GaNi5 (RT): ML-estimated bulk modulus B = 174 gigapascals
NaBaH3 (RT): ML-estimated bulk modulus B = 27.1 gigapascals
CuH3O2N4 (P21/c) (RT): ML-estimated bulk modulus B = 12.5 gigapascals
Ag3LaF6 (RT): ML-estimated bulk modulus B = 60 gigapascals